Estimated by a model fitted to DFT

{"compound": "InGaZnO4", "space_group": "#10", "system": "Lu-N pair (Lu_Ga–N_i), ordered alloy structure", "method": "surrogate HSE06", "remark": "shallow levels aren't counted", "triple donor level (+2/+3) above E_v [eV]": 0.15}
{"compound": "cubic Y2O3", "space_group": "Ia-3", "system": "interstitial F next to interstitial K", "method": "estimated HSE06", "pair binding energy (isolated defects minus complex) for F_i^0 + K_i^+1 ⇌ (F_i-K_i)^+1 [eV]": 0.25}
{"compound": "4H-SiC", "space_group": "P63mc", "system": "interstitial C next to interstitial vanadium (V, which isn't a vacancy)", "method": "surrogate HSE06", "remark": "shallow levels aren't counted", "triple donor level (+2/+3) above E_v [eV]": 0.27}
{"compound": "Al2O3", "space_group": "C2/m", "system": "Ru migration by the interstitial mechanism, θ-phase, charge +2", "method": "ML-predicted r²SCAN", "migration barrier [eV]": 1.4}
{"compound": "zinc-blende ZnTe", "space_group": "#216", "system": "Zn-vacancy-assisted migration of Zn-site As, 1- charge state", "method": "estimated HSE06", "migration barrier [eV]": 1.81}
{"compound": "zinc-blende GaSb", "space_group": "F-43m", "system": "Se on Sb's site next to Y on Ga's site", "method": "ML-estimated HSE06", "pair binding energy (isolated defects minus complex) for Se_Sb^+1 + Y_Ga^0 + 2 e⁻ ⇌ (Se_Sb-Y_Ga)^-1 [eV]": 0.43}
{"compound": "zinc-blende GaAs", "space_group": "#216", "system": "Cd hopping between interstitial positions, neutral charge state", "method": "ML-r²SCAN", "migration barrier [eV]": 0.7}
{"compound": "cubic BAs", "space_group": "F-43m", "system": "Nb on B's site next to W on B's site", "method": "surrogate HSE06", "pair binding energy (isolated defects minus complex) for neutral defects [eV]": 0.49}
{"compound": "CuAu-I ordered In0.5Ga0.5As", "system": "Ge-Si pair (Ge_In–Si_Ga), ordered alloy structure", "method": "estimated HSE06", "pair binding energy (isolated defects minus complex) for p-type limit, E_F = E_v [eV]": -0.31}
{"compound": "sinoite (Si2N2O)", "system": "Ge-O pair (Ge_Si–O_i)", "method": "estimated HSE06", "pair binding energy (isolated defects minus complex) for neutral defects [eV]": -0.04}
{"compound": "LiTaO3", "space_group": "R3c", "system": "Se migration by the vacancy mechanism, rhombohedral, on O's site, paired with a vacancy of O, charge 0", "method": "ML-estimated r²SCAN", "migration barrier [eV]": 3.58}
{"compound": "garnet Y3Al5O12", "space_group": "#230", "system": "Ta hopping between interstitial positions, 3+ charge state", "method": "ML-predicted r²SCAN", "migration barrier [eV]": 1.61}
{"compound": "ceria (CeO2)", "system": "In-C pair (In_Ce–C_i)", "method": "ML-estimated HSE06", "pair binding energy (isolated defects minus complex) for In_Ce^-1 + C_i^-2 ⇌ (In_Ce-C_i)^-3 [eV]": 0.52}
{"compound": "cubic Sc2O3", "space_group": "Ia-3", "system": "Hf on Sc's site next to interstitial H", "method": "ML-estimated HSE06", "pair binding energy (isolated defects minus complex) for Hf_Sc^0 + H_i^-1 ⇌ (Hf_Sc-H_i)^-1 [eV]": 0.28}
{"compound": "zinc-blende ZnS", "space_group": "#216", "system": "vanadium hopping between interstitial positions, 3+ charge state", "method": "ML-HSE06", "migration barrier [eV]": 1.35}
{"compound": "diamond-cubic Ge", "space_group": "#227", "system": "Hf hopping between interstitial positions, neutral charge state", "method": "ML-predicted HSE06", "migration barrier [eV]": 1.8}